Estimates, from a fitted model

For each compound: ML-estimated lattice constant a [Angstrom]; ML-estimated Debye characteristic temperature [K]; ML-estimated bulk modulus [GPa]; ML-estimated shear modulus [GPa]
lanthanum silicide (LaSi3) (Pm-3m, cubic), 4.575 390 78 47.9
P-3m1 Dy3LaBi2, 4.537 180 57 28.3
ZrSi0.6Ge0.4O4 (I4_1/amd, tetragonal), 6.63 660 230 98
SmCu3(OH)6F3 (P-3m1, trigonal), 7.16 400 67 30.7
I4/mmm SrCoBO4, 5.608 440 110 49.4
Im-3m Mg4P6O7, 6.97 470 65 39.4
titanium nitride (Ti3N4) (I-43d, cubic), 6.78 760 250 152
cesium lithium aluminum fluoride (Cs2LiAlF6) (R-3m, rhombohedral), 7.01 270 32 17.3